# Values estimated by a neural network for known or invented materials (not calculations)

Sr2CaO3 (P-3m1), In on Ca's site | ML-DD-RSH-CAM (remark: further charges may be stable) | trap level E<sub>t</sub> − E<sub>v</sub> (0/-) 5.5 eV
Li4Sr3Ge2N6 (Cm) | ML-DFT-r2SCAN | formation energy -0.7 eV atom⁻¹
CrLaTe (P4/nmm), neutral vacancy on the Cr sublattice, μ_Cr at the Cr-rich limit | ML-r²SCAN+rVV10 | energy of formation 0.1 eV
cubic CdS(110) deposited on spinel Mg<sub>2</sub>GeO<sub>4</sub>(110) | ML-r²SCAN+rVV10 with HSE06 band edges | VBO (CdS relative to Mg<sub>2</sub>GeO<sub>4</sub>) 1.7 eV
β-Al0.5Ga1.5O3/β-AlIn0.5Ga0.5O3 on β-Al0.75Ga1.25O3(001) | an ML model of a dielectric-dependent hybrid + spin-orbit coupling (remark: this method failed a lab check) | VBO (β-Al<sub>0.5</sub>Ga<sub>1.5</sub>O<sub>3</sub> relative to β-AlIn<sub>0.5</sub>Ga<sub>0.5</sub>O<sub>3</sub>) -0.1 eV
As<sub>4</sub>HfMgMnSc (R-3m) | ML-DFT-r2SCAN (remark: without LO-TO splitting) | maximum zone-center phonon frequency (no LO-TO splitting) 281 1/cm
SiO<sub>2</sub>(001) [P4<sub>1</sub>2<sub>1</sub>2] covered by B20 PdGa(100) | ML-r²SCAN+rVV10 with HSE06 band edges (remark: this method failed a lab check) | n-type Schottky barrier 3.6 eV
InGaSb (43.75% In)/AlAsSb (81.25% Sb) heterojunction (substrate: InP(001)) | ML-HSE06 + spin-orbit coupling (remark: this method failed a lab check) | CBO (AlAs<sub>0.1875</sub>Sb<sub>0.8125</sub> relative to In<sub>0.4375</sub>Ga<sub>0.5625</sub>Sb) 0.2 eV
Fe<sub>2</sub>Ni<sub>5</sub>Rh<sub>2</sub> (C2/m) | ML-DFT-HSE06 | predicted electronic band gap 0.0 eV
GeSiSbSeS glass (atomic ratio Ge:Si:Sb:Se:S = 14:3:4:15:64) | ML-r²SCAN+D3 (remark: a learned potential made the glass) | formation energy per atom -0.1 eV atom⁻¹
Pd<sub>2</sub>Zn<sub>3</sub>Zr<sub>2</sub> (Imm2) | ML-DFT-r2SCAN | shear modulus 46 GPa
Ni<sub>5</sub>Te (C2/m), (20-1) surface | ML-DFT-r2SCAN | work function Φ 4.4 eV
Au<sub>2</sub>O<sub>21</sub>Si<sub>7</sub>Ti<sub>3</sub> (P2<sub>1</sub>2<sub>1</sub>2<sub>1</sub>) | ML-evGW0 | predicted electronic band gap 4.7 eV
CaCo<sub>16</sub>Ga<sub>16</sub>Mg<sub>8</sub>Y<sub>7</sub> (P-3m1) | ML-r²SCAN+rVV10 | predicted electronic band gap 0.0 eV
B<sub>6</sub>Fe<sub>6</sub>MnO<sub>18</sub>Y (P-1) | ML-r²SCAN+U (remark: without LO-TO splitting) | maximum zone-center phonon frequency (no LO-TO splitting) 1363 1/cm
In3ReO (C2/m), (20-1) surface | ML-DFT-r2SCAN | work function Φ 4.0 eV
As<sub>2</sub>GeSe<sub>5</sub> (P2<sub>1</sub>) | ML-DFT-r2SCAN | mean κ<sub>lat</sub> at 300 K with no phonon–isotope scattering (r2SCAN phonon BTE) 1.0 W/(m·K)
Ni<sub>3</sub>(TaO<sub>4</sub>)<sub>2</sub>·8H<sub>2</sub>O (C2/m), calculated at 300 K | ML-r²SCAN+U+rVV10 | isotopically pure lattice thermal conductivity 4 W/(m·K)
AgCaCu<sub>2</sub>Se<sub>3</sub>Si (Cm) | ML-DFT-r2SCAN | mean κ<sub>lat</sub> at 300 K with no phonon–isotope scattering (r2SCAN phonon BTE) 0.6 W/(m·K)
Cu<sub>2</sub>FeO<sub>4</sub>Ta (Pnma), (013) surface, from the bulk band edges | ML-DFT-HSE06 | VBM depth below vacuum 5.2 eV
NaBiTe2 (I41/amd), (112) surface | ML-r²SCAN+rVV10 | surface energy γ 0.4 J m⁻²
La4IrIn2 (C2/m) | ML-DFT-r2SCAN | bulk modulus B<sub>0</sub> 45 GPa
NiPb on a-Al<sub>2</sub>O<sub>3</sub> | ML-DFT-r2SCAN (remark: a learned potential made the glass) | unrelaxed W<sub>sep</sub> 0.2 J m⁻²
Pu<sub>2</sub>Rb<sub>2</sub>S<sub>6</sub>U (C2/m), (13-2) surface, from the bulk band edges | ML-DFT-HSE06 | VBM depth below vacuum 4.8 eV
Nb<sub>4</sub>O<sub>7</sub>Ra<sub>2</sub> (I4/mmm) | ML-DFT-r2SCAN | formation energy -2.6 eV atom⁻¹
Cu<sub>2</sub>HfTe<sub>4</sub>Zn (I-4), neutral vacancy on the Te sublattice, μ_Te at the Te-rich limit | ML-DFT-r2SCAN | energy of formation 3.4 eV
fcc Pt(110)/antifluorite Be<sub>2</sub>C(111) | ML-r²SCAN+rVV10 (remark: this method failed a lab check) | work of separation 2.8 J m⁻²
Ag<sub>2</sub>AsF<sub>13</sub>OTi<sub>2</sub> (P-1) | ML-r²SCAN+rVV10 | electron band mass 11 m_e
Ga<sub>2</sub>KNaO<sub>12</sub>Ti<sub>4</sub> (C2/c), (110) surface, from the bulk band edges | ML-DFT-r2SCAN | VBM depth below vacuum 6.7 eV
YOF (R-3m), interstitial H, in the growth that favours it most | ML-r²SCAN with HSE06 band edges (remark: further charges may be stable) | E<sub>form</sub> (E<sub>F</sub> at midgap) 1.6 eV
Si–Y–O–N glass (29.6 at.% Si, 7.4 at.% Y, 48.5 at.% O and 14.5 at.% N) | an ML model of a learned potential | density (d) 3.1 g/cm3
Ba2SrRh3C6 (P-1) | ML-DFT-r2SCAN | predicted electronic band gap 0.0 eV